Neural-network predictions for real and hypothetical materials:

Calculations on CdSc2S4 thiospinel with ML-r2SCAN, quasi-harmonic to first order yield an αV/3 at 300 K (r2SCAN) of 7.4 ppm/K.
With ML-DD-RSH-CAM, we obtain for V_Al in orthorhombic Be2AlPN4 [Pnma, no. 62] (remark: further charges may be stable) an E(0/1-) - E_VBM of 2.11 eV.
Calculations on tetragonal ScHf4N5 [I4/m, no. 87] with ML-r2SCAN yield a predicted bandgap of 0.00 eV.
With ML-r2SCAN+rVV10, we obtain for Os(0001) on MgSiN2(100) (β-NaFeO2 structure) (remark: this method failed a lab check) a work of separation W_sep of 2.54 J m⁻².
Calculations on melt-quenched amorphous As47Ge43Te10 with ML-r2SCAN with HSE06's shift (remark: a learned potential made the glass; this method failed a lab check) yield a predicted band gap energy by the Tauc method of 0.43 eV.
Calculations on ML MoSSe (S side down) supported on Ti3C2Cl2 with ML-r2SCAN+rVV10 yield an unrelaxed interfacial cleavage energy of 0.29 J m⁻².
With ML-r2SCAN, we obtain for monoclinic B9Te3As6Ru2O30 [C2, no. 5] (remark: without LO-TO splitting) a highest phonon wavenumber at q = 0 (without LO–TO splitting) of 1564 cm^-1.
With ML-r2SCAN, we obtain for orthorhombic GeOCl2 [Pnna, no. 52] an εs of 4.22.
Calculations on a BiLuO3/CaZr0.75Hf0.25O3 heterostructure, coherently strained to (001)-oriented BiAl0.25Sc0.75O3 with an ML model of a dielectric-dependent hybrid+SOC (remark: this method failed a lab check) yield a valence band discontinuity ΔEv (positive if higher in BiLuO3) of 1.46 eV.
Calculations on melt-quenched amorphous Si0.85Y0.1Ta0.05O1.11N0.57 with ML-r2SCAN (remark: a learned potential made the glass) yield a formation energy of -2.26 eV/atom.
Calculations on the (111) surface of Cs2O2 [Cmce] with ML-r2SCAN yield an ionisation energy of 1.66 eV.
Calculations on (Y,Sc)Ox-inserted amorphous SiO2/HfO2 (inserted cations: 75% Y, 25% Sc) with ML-r2SCAN (remark: a learned potential made the glass; this method failed a lab check; the HfO2 is largely crystalline) yield a Vt shift of -0.332 V.
With ML-r2SCAN, we obtain for the (001) tetragonal barium selenate surface [I41/a, no. 88] a surface energy γ of 0.41 J m⁻².
With ML-DD-RSH-CAM, we obtain for a vanadium atom occupying a Ca lattice site in cubic MgCa3F8 [Pm-3m, no. 221] (remark: further charges may be stable) an E(0/1-) - E_VBM of 9.34 eV.
With ML-r2SCAN+rVV10, we obtain for an isolated Mo solute atom in rhombohedral antimony [R-3m, no. 166] a solution enthalpy referenced to the pure solute element of 2.26 eV.
With ML-r2SCAN, we obtain for melt-quenched amorphous Se60Te28Zr12 (remark: a learned potential made the glass) a low-frequency dielectric constant of 19.8.
Calculations on rhombohedral LaCrCuPd7 [R-3m, no. 166] with ML-r2SCAN yield a room-temperature resistivity of 65 μΩ·cm.
With ML-r2SCAN, we obtain for a dilute La solute in Mo [Im-3m] a solution enthalpy referenced to the pure solute element of 3.39 eV.
Calculations on cubic Zr2MoN4 [Fd-3m, no. 227] with ML-r2SCAN yield a formation energy of -1.20 eV/atom.
Calculations on hexagonal Li3P(0001) contacted by hexagonal Ti2AlN(0001) with ML-r2SCAN+rVV10 with HSE06 band edges (remark: this method failed a lab check) yield a Schottky barrier Φn of -0.29 eV.
Calculations on V_S^{0} in triclinic LiCaP3S9 [P-1, no. 2] (S-rich) with ML-r2SCAN yield a formation enthalpy of 0.89 eV.
Calculations on Sn solute in Cu at 700 K with ML-r2SCAN yield a Gibbs free energy of grain boundary segregation of -0.61 eV.
With ML-r2SCAN with HSE06 band edges, we obtain for V_S in triclinic Ag2CdZn3Y2S8 [P1, no. 1] (remark: further charges may be stable) an E(0/1-) - E_VBM of 2.50 eV.
Calculations on melt-quenched amorphous SnO2-Al2O3-ZnO (molar ratio 67.8:14.9:17.2) with ML-r2SCAN+rVV10 (remark: a learned potential made the glass) yield a mass per unit volume of 5.80 g/cm3.
With ML-r2SCAN, we obtain for orthorhombic Ta9Nb15Co3Mo [Cmmm, no. 65] a free-carrier plasma frequency of 4.49 eV.
With ML-r2SCAN, we obtain for orthorhombic HfTi5Zn3NiRh8 [Pmm2, no. 25] an incompressibility of 200 GPa.
Calculations on a film of tetragonal MgSb2O6(100) on rhombohedral La4Ti3O12(0001) with ML-r2SCAN+rVV10 with HSE06 band edges yield a valence band discontinuity ΔEv (positive if higher in MgSb2O6) of -2.56 eV.
Calculations on K_Ba in orthorhombic barium germanate [P212121, no. 19] with ML-r2SCAN with HSE06 band edges (remark: further charges may be stable) yield an E(0/1-) - E_VBM of 1.45 eV.
Calculations on ML GeSe supported on Pt(100) with ML-r2SCAN+rVV10 yield an unrelaxed interfacial cleavage energy of 3.01 J m⁻².
Calculations on SrMg14NiO16 [Pmmm] with ML-HSE06, on the structure from r2SCAN+U yield a high-frequency dielectric constant of 3.16.
Calculations on Sm6GeC2S3 [C2/m] with ML-r2SCAN yield a shear elastic modulus of 60 GPa.
Calculations on cubic Sc2PtIn [Fm-3m, no. 225] with ML-r2SCAN (remark: without LO-TO splitting) yield a highest phonon wavenumber at q = 0 (without LO–TO splitting) of 211 cm^-1.